Rough figures, taken from calculations and perturbed at random

approximate HSE06 predicts that the $\mathrm{Ti_{Hf}}$–$\mathrm{Zr_{Hf}}$ center in ferroelectric orthorhombic HfO$_2$ has a (+2/+1) charge transition level above the VBM of 0.41 eV.